Estimates from a network trained on simulations for possibly hypothetical materials (not first-principles results)

orthorhombic intermetallic BaPd₂Bi [Pmmn]
functional: ML-r2SCAN meta-GGA
free-carrier plasma frequency: 3.46 eV

monoclinic intermetallic Ca₈CuZn₂ [C2/m], (131) face
functional: ML-r2SCAN meta-GGA
electron work function: 2.85 eV

interface between Zn(0001) and Al₂O₃(01−12) (corundum structure)
functional: ML-r²SCAN+rVV10
remark: this method failed a lab check
work of separation: 0.69 J/m²

junction between Al₀.₃₇₅Ga₀.₆₂₅As₀.₈₁₂₅P₀.₁₈₇₅ and Zn₀.₃₇₅Cd₀.₂₅Mg₀.₃₇₅Se₀.₈₇₅Te₀.₁₂₅, pseudomorphic on GaSb(001)
functional: ML-HSE06 + spin-orbit coupling
remark: this method failed a lab check
valence-band offset (Al₀.₃₇₅Ga₀.₆₂₅As₀.₈₁₂₅P₀.₁₈₇₅ minus Zn₀.₃₇₅Cd₀.₂₅Mg₀.₃₇₅Se₀.₈₇₅Te₀.₁₂₅): 0.92 eV

Ge28H26N4Se4 [P-1]
functional: ML-r²SCAN+rVV10
hole eff. mass: 1.72 m_e

orthorhombic Mg₅Se₄O [Immm]
functional: ML-r2SCAN meta-GGA
ε(0): 20.2

monoclinic RbNaCo₃S₄ (rubidium sodium cobalt sulfide) [P2₁/m]
functional: ML-HSE06 hybrid DFT
electronic contribution to the dielectric constant: 5.23

non-crystalline Bi–Ti–Hf–O (17 at.% Bi, 15.9 at.% Ti, 3.3 at.% Hf and 63.8 at.% O)
functional: ML-r²SCAN+rVV10
remark: a learned potential made the glass
dens.: 7.04 g cm⁻³